## Na₃AlAs₂ (Ibam), interstitial Al diffusion, ion charge: 1, path: the easiest
ML-HSE06 on a learned potential's paths results
migration barrier: 0.5 eV

## Ba₂OsIr₄Ge₄ (Cmcm), V_Ba migration, path: the easiest
ML-r2SCAN on a learned potential's paths results
migration barrier: 1.2 eV

## Fe₃CrV₂(PO₄)₆ (P1), Vac_O migration, ion charge: -2, path: the easiest
ML-r2SCAN+U on a learned potential's paths results
migration barrier: 0.9 eV

## Ag2CdCeS4 (Pmn21), Ag migration by the vacancy mechanism, charge: 1, path: the easiest
ML-HSE06 on a learned potential's paths results
migration barrier: 0.4 eV

## RbBe(BF₄)F₂ (Pm), interstitial F diffusion, ion charge: -1, path: the easiest
ML-r2SCAN on a learned potential's paths results
migration barrier: 0.2 eV

## Cs₂Mn₃Te₄ (Ibam), interstitial Cs diffusion, ion charge: 1, path: the easiest
ML-HSE06 on a learned potential's paths results
migration barrier: 0.3 eV

## Sr5(PO4)3F (P63/m), F migration by the interstitial mechanism, charge: -1, path: the easiest
ML-r2SCAN on a learned potential's paths results
migration barrier: 0.0 eV

## Na₅Mo₂F₁₃ (C2/m), V_F migration, ion charge: -1, path: the easiest
ML-r2SCAN+U on a learned potential's paths results
migration barrier: 0.4 eV

## Ho₅Co₇Ge₅ (C2/m), V_Ho migration, path: the easiest
ML-r2SCAN on a learned potential's paths results
migration barrier: 1.4 eV

## Sc₂CoRh₅B₂ (P4/mbm), interstitial Rh diffusion, path: the easiest
ML-r2SCAN on a learned potential's paths results
migration barrier: 0.3 eV

## SrLa2Rh2 (C2/m), Rh migration by the interstitial mechanism, path: the easiest
ML-r2SCAN on a learned potential's paths results
migration barrier: 0.7 eV

## Y2Sn (Pnma), Y migration by the vacancy mechanism, path: the easiest
ML-r2SCAN on a learned potential's paths results
migration barrier: 0.8 eV

## O (P63/mmc), O migration by the vacancy mechanism, path: the easiest
ML-r2SCAN+rVV10 on a learned potential's paths results
migration barrier: 0.6 eV

## LaTeSO₆ (C2/m), V_O migration, ion charge: -2, path: the easiest
ML-HSE06 on a learned potential's paths results
migration barrier: 0.5 eV

## zircon-type TbAsO₄, V_Tb migration, ion charge: 3, path: the easiest
ML-HSE06 on a learned potential's paths results
migration barrier: 2.4 eV

## Ca₄MgSc₂As₂S₅ (P1), interstitial As diffusion, ion charge: 1, path: the easiest
ML-HSE06 on a learned potential's paths results
migration barrier: 0.5 eV